All results below come from a machine-learned surrogate that estimates what the named method would give; none is a calculation or measurement. Some random noise has been added.

In the surrogate r2SCAN description of a layer of RuAl(110) on a substrate of Hf-terminated SrHfO₃(101) (orthorhombic perovskite structure) with O at a coverage of 0.70 ML sandwiched between them (remark: not checked against measurements), the work of separation after relaxation is 1.1 J/m2.
Density functional theory with surrogate r2SCAN+rVV10 puts the work of separation after relaxation for a layer of Rh(111) on a substrate of In₂O₃(0001) (corundum structure) with 3.8e14 atoms/cm² of O sandwiched between them (remark: this method failed a lab check: a work of adhesion's change between two substrates) at about 0.83 J/m2.
The surrogate r2SCAN+rVV10 relaxed separation energy per unit area for an interface holding 13.1 O atoms per square nanometre between Ru(0001) and HfO₂(001) (tetragonal zirconia structure) (remark: this method failed a lab check: a work of adhesion's change between two substrates) is about 0.3 J/m2.
Result for Sn(100) on V-terminated V₂AlC(0001) (211 MAX structure) with a sheet density of 7.0e14 N atoms per cm² where the two meet (remark: this method has passed no lab check, and failed one on pairs that react), surrogate r2SCAN+rVV10 level, work of adhesion (energy per area to part the interface into relaxed surfaces, leaving the impurity where the energy is lower): about 1.5 J/m2.
At the surrogate r2SCAN+rVV10 level, the relaxed separation work for Mg(0001) bonded to V-terminated V₃Si(001) (A15 structure) with an amount of O equivalent to 0.92 ML in between (remark: this method has passed no lab check, and failed one on pairs that react) is 1.3 J/m2.
